# Neural-network predictions for possibly hypothetical materials

1. amorphous Si–Y–Ti–O (17.3 at.% Si, 15.8 at.% Y, 2.9 at.% Ti and 64 at.% O): ML-r2SCAN+rVV10 (remark: a learned potential made the glass) formation energy -3.40 eV/atom
2. FeGe2F6(20-1) slab (space group C2/c, monoclinic): ML-r2SCAN meta-GGA surface energy 0.18 J/m2
3. Cs3H2Br8 (space group Cm, monoclinic): ML-r2SCAN+U+rVV10 mean electron effective mass 5.6 m_e
4. amorphous ZrSbSe (atomic ratio Zr:Sb:Se = 39:31:30): ML-r2SCAN+rVV10 (remark: a learned potential made the glass) density 6.04 g/cm³
5. amorphous Si–Y–B–O–N (19.5 at.% Si, 15.2 at.% Y, 8.7 at.% B, 20.4 at.% O and 36.3 at.% N): ML-r2SCAN with HSE06's shift (remark: a learned potential made the glass; this method failed a lab check) predicted Tauc gap 4.15 eV
6. GaSnO3 (space group P-31m, trigonal): ML-r2SCAN meta-GGA mean lattice thermal conductivity with one isotope of each element at 300 K by the Boltzmann equation in r2SCAN 18.6 W/(m K)
7. junction between β-AlGa0.75In0.25O3 and β-Al1.25In0.25Ga0.5O3, coherently strained to (−201)-oriented β-Ga2O3: an ML model of a dielectric-dependent hybrid with spin–orbit coupling (remark: this method failed a lab check) electron barrier from the first layer into the second 0.14 eV
8. lanthanum vanadate (space group Ima2, orthorhombic): ML-r2SCAN meta-GGA static dielectric constant 16.4